Surrogate-model predictions

Within surrogate r²SCAN+rVV10, P4/mmm FePt(001) on P4132 Ta3Al2C(100) is found to have a work of interfacial separation of 4.52 J m⁻².
Pm-3m ZrRu(100) on Im-3m Fe(110) was studied in surrogate r²SCAN+rVV10, where its work of interfacial separation equals 4.26 J m⁻².
Within surrogate r²SCAN+rVV10, P4/mmm FePt(101) on Pm-3m TbHg(111) is found to have a work of interfacial separation of 3.09 J m⁻².
Fm-3m Ca(111) on Fd-3m ZrW2(111) was studied in surrogate r²SCAN+rVV10, where its work of interfacial separation equals 2.43 J m⁻².
Within surrogate r²SCAN+rVV10, P6_3/mmc Mo2GaC(0001) on P6/mmm LaCu2(10-11) is found to have a work of interfacial separation of 3.34 J m⁻².
Within surrogate r²SCAN+rVV10, R3m NiS(02-21) on R-3m Bi2GeTe4(0001) (remark: this method failed a lab check: work of separation) is found to have a work of interfacial separation of 0.34 J m⁻².
Pm-3m TaIr3(111) on P6_3/mmc Tc(0001) was studied in surrogate r²SCAN+rVV10, where its work of interfacial separation equals 6.06 J m⁻².
Within surrogate r²SCAN+rVV10, Ccce AuSn4(001) on P-3m1 MgBr2(0001) (remark: this method failed a lab check: work of separation) is found to have a work of interfacial separation of 0.22 J m⁻².
Ir(001) on an Al-terminated Nb2AlC(0001) (211 MAX structure) substrate was studied in surrogate r²SCAN+rVV10 (remark: this method has passed no lab check, and failed one on pairs that react), where its work of separation (WoS) equals 5.93 J m⁻².
P4/mmm CuAu(101) on P4/mmm K2PdCl4(201) was studied in surrogate r²SCAN+rVV10 (remark: this method failed a lab check: work of separation), where its work of interfacial separation equals 0.48 J m⁻².
Fd-3m YRh2(100) on Pm-3m Ba3SnO(100) was studied in surrogate r²SCAN+rVV10, where its work of interfacial separation equals 2.48 J m⁻².
Fm-3m Cu(100) on P-6m2 ZrTe(10-11) was studied in surrogate r²SCAN+rVV10, where its work of interfacial separation equals 2.48 J m⁻².
Within surrogate r²SCAN+rVV10, Fm-3m Au(100) on P4_2/mnm SnO2(101) (remark: this method failed a lab check: work of separation) is found to have a work of interfacial separation of 1.17 J m⁻².
F-43m GaP(100) on Fd-3m Si(100) was studied in surrogate r²SCAN+rVV10, where its work of interfacial separation equals 2.36 J m⁻².
Pnnm CuSe2(101) on P42/ncm AuI(001) was studied in surrogate r²SCAN+rVV10 (remark: this method failed a lab check: work of separation), where its work of interfacial separation equals 0.28 J m⁻².
Within surrogate r²SCAN+rVV10, F-43m GaAs(100) on I-4 Cu2ZnSnS4(100) is found to have a work of interfacial separation of 2.79 J m⁻².